Machine-learning estimates, not calculations

Q: What does ML-HSE06 give for Fe on Zr's site next to N on O's site in m-ZrO2 (remark: shallow levels aren't counted)?
A: The +4/+3 charge-state transition energy above the VBM is 0.89 eV.

Task: estimate the estimated HSE06 result for a nearest-neighbor pair of interstitial indium and selenium replacing an oxygen atom in bixbyite In2O3 (space group Ia-3) (remark: shallow levels aren't counted).
Answer: transition level above valence band (+5/+3) 0.46 eV